Crystal	Symmetry	Case	Theory	E<sub>f</sub> (close antisite pair) [eV]
monoclinic Sr<sub>3</sub>CaN<sub>2</sub>	No. 12	interchange of one Ca atom and one Sr atom, charge: 0	ML-r²SCAN	0.28
tetragonal Ni<sub>5</sub>AuAl<sub>4</sub>	No. 123	interchange of one Au atom and one Ni atom, charge: 0	ML-r²SCAN	0.19
CoPd7Si8	P-1	Co and Pd on each other's sites, charge: 0	ML-r²SCAN	0.01
orthorhombic La<sub>2</sub>Dy<sub>3</sub>Zr<sub>13</sub>N<sub>14</sub>	No. 38	interchange of one Dy atom and one Zr atom, charge: 0	ML-r²SCAN	-0.15
orthorhombic LaVO<sub>4</sub>	No. 63	interchange of one La atom and one V atom, charge: 0	ML-r²SCAN	4.98
tetragonal Zn<sub>2</sub>CrRh<sub>5</sub>B<sub>2</sub>	No. 127	interchange of one Cr atom and one Zn atom, charge: 0	ML-r²SCAN	0.44
monoclinic Y<sub>2</sub>Zn<sub>3</sub>N<sub>4</sub>	No. 11	interchange of one Zn atom and one Y atom, charge: 0	ML-r²SCAN	2.46
cubic CaMnO<sub>2</sub>	No. 227	interchange of one Ca atom and one Mn atom, charge: 0	ML-r²SCAN	0.16
Ta4Ru2C	Fd-3m	Ru and Ta on each other's sites, charge: 0	ML-r²SCAN	1.08
tetragonal SrMgGe	No. 129	interchange of one Sr atom and one Mg atom, charge: 0	ML-r²SCAN	2.53
triclinic Tl<sub>2</sub>Se<sub>2</sub>O<sub>7</sub>	No. 1	interchange of one Tl atom and one Se atom, charge: 0	ML-r²SCAN	1.99
rhombohedral La<sub>6</sub>TeO<sub>12</sub>	No. 148	interchange of one La atom and one Te atom, charge: 0	ML-r²SCAN	2.52
LaAlSi2	P-3m1	Al and Si on each other's sites, charge: 0	ML-r²SCAN	1.07
tetragonal Co<sub>2</sub>TiGa<sub>3</sub>	No. 123	interchange of one Co atom and one Ti atom, charge: 0	ML-r²SCAN	1.21
monoclinic Y<sub>2</sub>PdGe	No. 11	interchange of one Pd atom and one Y atom, charge: 0	ML-r²SCAN	3.58
orthorhombic CaGaF<sub>5</sub>	No. 57	interchange of one Ga atom and one Ca atom, charge: 0	ML-r²SCAN	2.60
rhombohedral Mg<sub>2</sub>GeS<sub>4</sub>	No. 166	interchange of one Mg atom and one Ge atom, charge: 0	ML-r2SCAN+rVV10	0.59
hexagonal AlTi<sub>6</sub>O<sub>3</sub>	No. 194	interchange of one Al atom and one O atom, charge: 0	ML-r²SCAN	3.87
hexagonal Zr<sub>3</sub>Al<sub>3</sub>Co<sub>5</sub>	No. 194	interchange of one Al atom and one Zr atom, charge: 0	ML-r²SCAN	1.23
orthorhombic Sm<sub>2</sub>Ga<sub>3</sub>Ge	No. 25	interchange of one Ga atom and one Sm atom, charge: 0	ML-r²SCAN	3.90
tetragonal Li<sub>2</sub>MnS<sub>2</sub>	No. 139	interchange of one S atom and one Li atom, charge: 0	ML-r2SCAN+rVV10	4.82
tetragonal TiReGe	No. 139	interchange of one Re atom and one Ge atom, charge: 0	ML-r²SCAN	2.65
monoclinic Sc<sub>2</sub>SnO<sub>5</sub>	No. 15	interchange of one Sn atom and one Sc atom, charge: 0	ML-r²SCAN	0.62
Nb3CrMn8	R3m	Mn and Cr on each other's sites, charge: 0	ML-r²SCAN	-0.12